Properties predicted by machine learning for possibly hypothetical materials.

| Formula | Functional | Valence band offset of the film with respect to the substrate [eV] |
|---|---|---|
| MgTi2O5 (001)/Cu2ZnSnS4 (100) heterojunction | ML-r2SCAN+rVV10 with HSE06 band edges | -1.47 |